Estimates, from a fitted model

ML-estimated ionization potential [eV]:
Zn1.51Sn0.49N2: 5.76
AsCsNa2: 2.12
GaCH5Cl3N2: 7.38
BNiS3: 6.46
BNbO6Sr2: 6.79
KSnCl3: 6.69
Ca2BrN: 3.93
B2C4Ge4I2Pt: 5.48
Cl3H6NOSn: 6.81
Cl6Fe6: 5.98
BaNiO5SnSr: 4.84
BiI0.24Br0.76: 5.79
Li2Sr2Mg2Si2N6 (C2/m): 3.17
Pb0.98Mn0.02I2 (P3m1): 6.49
C0.95Si0.05H6NSnBr3: 5.87
ErHOSe: 5.98
SnH5CN2O3: 7.20
Ba2Er2O5 (Pna2_1): 5.15
EuN0.05O0.95: 2.69
Cu1.93Li0.07SiS3: 5.92
Li0.6Si0.3As2Ge1.7: 4.92
AsCsK2: 1.82
Zn1.17Sn0.83N2: 5.52
Eu0.9215Ca0.0285Zn2P2 (P-3m1): 4.24
Ge2Te3: 5.25
Sn0.22Ge0.78Se (Pnma): 5.19